# Surrogate-model predictions

Q: What does ML-r²SCAN+rVV10 give for cubic Y3AsSe3 (space group Pm-3m, no. 221)?
A: The hole DOS mass mdh is 0.90 m_e.

Task: estimate the ML-r²SCAN result for triclinic barium tantalum oxide (Ba6Ta2O11) (space group P1, no. 1).
Answer: birefringence 0.026

Q: What does ML-r²SCAN give for Sr4ScPd (space group P4/mmm)?
A: The ħω_p,min is 1.52 eV.

Task: estimate the ML-r²SCAN result for GeZn2Se3 (space group Pmc21).
Answer: valence-band Fröhlich constant 0.97

Task: estimate the ML-r²SCAN result for tetragonal Pt4La4Na5O16F (space group I-4, no. 82) (absolute temperature 300 K).
Answer: κL,c 1.87 W/(m·K)

Q: What does ML-r²SCAN+rVV10 with HSE06 band edges give for the point defect V_Te in tetragonal cadmium beryllium telluride (Cd3BeTe4) (space group I-42m, no. 121) (under the most favorable growth conditions for the defect) (remark: further charges may be stable)?
A: The defect formation energy of the +2 charge state for EF at the valence band edge is 0.45 eV.

Task: estimate the ML-r²SCAN+rVV10 result for monoclinic Ag4Cd2RbCs3Cl12 (space group C2/m, no. 12).
Answer: energy distance from the lowest conduction band to the next 1.34 eV

Q: What does ML-r²SCAN give for orthorhombic Fe4Rh3Cd intermetallic (space group Pmmm, no. 47)?
A: The vF,rms is 4.60 ×10⁵ m/s.